Predictions of a model fitted to DFT for possibly hypothetical materials

With ML-r2SCAN on a learned potential's paths, we obtain for interstitial silver diffusion in Ag3PSe4 (P-43n) (ion charge: 1, path: the easiest) a migration energy of 0.12 eV.
With ML-HSE06 on a learned potential's paths, we obtain for interstitial gallium diffusion in Ga4SbAs3 (P-43m) (ion charge: 3, path: the easiest) a migration energy of 0.70 eV.
With ML-HSE06 on a learned potential's paths, we obtain for interstitial beryllium diffusion in BeIrO4 (P2/c) (ion charge: 2, path: the easiest) a migration energy of 0.85 eV.
With ML-r2SCAN on a learned potential's paths, we obtain for v_{Ca} migration in Ca3SiO5 (I4/mcm) (ion charge: 2, path: the easiest) a migration energy of 1.23 eV.